{"compound": "Hg2SnSiSb4", "space_group": "I-4", "system": "neutral Sn vacancy, Sn-rich", "method": "ML-r2SCAN+rVV10", "formation enthalpy [eV]": 1.4}
{"compound": "Ca10Mg2ZnO13", "space_group": "Immm", "system": "neutral Zn vacancy, Zn-rich", "method": "ML-r2SCAN", "formation enthalpy [eV]": 5.0}
{"compound": "Be₁₀InTe₂Se₉", "space_group": "#64", "system": "neutral vacant Se site (Va_Se), Se-rich", "method": "ML-r2SCAN+rVV10", "formation enthalpy [eV]": 3.5}
{"compound": "LiVS₂", "space_group": "#164", "system": "neutral vacant vanadium site (Va_V), V-rich", "method": "ML-r2SCAN", "formation enthalpy [eV]": 4.0}
{"compound": "Cs₂MoO₄", "space_group": "#62", "system": "neutral vacant O site (Va_O), O-rich", "method": "ML-r2SCAN", "formation enthalpy [eV]": 4.9}
{"compound": "Na₄CoGa₃O₈", "space_group": "#166", "system": "neutral vacant O site (Va_O), O-rich", "method": "ML-r2SCAN+rVV10", "formation enthalpy [eV]": 5.1}
{"compound": "ordered ZrTe₁.₅Se₀.₅", "space_group": "#164", "system": "neutral vacant Zr site (Va_Zr), Zr-rich", "method": "ML-r2SCAN+rVV10", "formation enthalpy [eV]": 5.1}
{"compound": "Ga₄SnBi₂S₁₀", "space_group": "#63", "system": "neutral vacant S site (Va_S), S-rich", "method": "ML-r2SCAN+rVV10", "formation enthalpy [eV]": 2.2}
{"compound": "K3BiS3", "space_group": "P213", "system": "neutral S vacancy, S-rich", "method": "ML-r2SCAN+rVV10", "formation enthalpy [eV]": 2.5}
{"compound": "AsSe₂", "space_group": "#12", "system": "neutral vacant Se site (Va_Se), Se-rich", "method": "ML-r2SCAN+rVV10", "formation enthalpy [eV]": 0.5}
{"compound": "ordered Ga₀.₅Al₀.₅P", "space_group": "#160", "system": "neutral vacant Ga site (Va_Ga), Ga-rich", "method": "ML-r2SCAN", "formation enthalpy [eV]": 5.0}
{"compound": "Cs2Sr2NiAs2S2", "space_group": "Cmcm", "system": "neutral S vacancy, S-rich", "method": "ML-r2SCAN", "formation enthalpy [eV]": 4.9}
{"compound": "ScAlO₃", "space_group": "#12", "system": "neutral vacant O site (Va_O), O-rich", "method": "ML-r2SCAN", "formation enthalpy [eV]": 6.7}
{"compound": "ordered W₀.₂₅Mo₀.₇₅Se₂", "space_group": "#187", "system": "neutral vacant Se site (Va_Se), Se-rich", "method": "ML-r2SCAN+rVV10", "formation enthalpy [eV]": 3.1}
{"compound": "SrZrAsN", "space_group": "P4/nmm", "system": "neutral N vacancy, N-rich", "method": "ML-r2SCAN", "formation enthalpy [eV]": 3.5}
{"compound": "Na₂LiGdO₄", "space_group": "#160", "system": "neutral vacant O site (Va_O), O-rich", "method": "ML-r2SCAN+rVV10", "formation enthalpy [eV]": 1.0}